| formula | space group | case | functional | isotopically pure average lattice thermal conductivity at 300 K (r2SCAN, BTE) [W/mK] |
|---|---|---|---|---|
| SrHfN2 | P21/m, No. 11 | - | ML-r2SCAN meta-GGA | 7.6 |
| Cs2Hf8ZrN2O16 | Cmcm, No. 63 | temperature: 300 | ML-r2SCAN meta-GGA | 4.8 |
| Mg2SnSiSb4 | I-4, No. 82 | - | ML-r2SCAN meta-GGA | 8.6 |
| calcium metaborate | P4bm, No. 100 | - | ML-r2SCAN meta-GGA | 6.6 |